A fitted model's guesses for real and hypothetical materials

When Y2ScSb3 [I4/mmm] is calculated with ML-HSE06, the predicted bandgap energy is 0.0 eV.
When a neutral vacancy on the As sublattice in NiMnAs [P6̄2m] (As-rich limit) is calculated with ML-r2SCAN, the formation energy E_f is 1.6 eV.
When BaEr3Co7Si7 [P4/nmm] is calculated with ML-r2SCAN, the unscreened plasma frequency is 3.0 eV.
When the (210) WSi surface [P2₁3] is calculated with ML-r2SCAN, the WF is 4.6 eV.
When F on Te's site in Cu2HfTe3 [C2/m] (in the growth that favours it most) is calculated with ML-r2SCAN with HSE06 band edges (remark: further charges may be stable), the defect formation energy with E_F halfway between the VBM and CBM is 1.9 eV.
We ran ML-r2SCAN on Ga₃CuCe₃ [C2/m] and found that its predicted bandgap energy is 0.0 eV.
When Sr₂ScS₆ [P1̄] is calculated with ML-r2SCAN+U, the bulk elastic modulus is 46 GPa.
When amorphous GeOxNy (O:N = 63:37) is calculated with an ML model of a learned potential, the density is 3.9 g/cm³.
We ran ML-r2SCAN on NbCoLaBaO₆ [P4̄3m] and found that its bulk elastic modulus is 156 GPa.
When the (301) surface of BaOs4Sb12 [Im-3] is calculated with ML-r2SCAN, the surface energy is 1.0 J/m2.
We ran ML-r2SCAN with HSE06's shift on amorphous W₀.₆₁Mg₀.₃₉O₂.₂₂ (remark: a learned potential made the glass; this method failed a lab check) and found that its predicted optical band gap (Tauc) is 4.4 eV.
When C₁₈H₁₆O₅ [P1̄] is calculated with ML-r2SCAN+rVV10 (remark: without LO-TO splitting), the ω_max(Γ) is 3220 1/cm.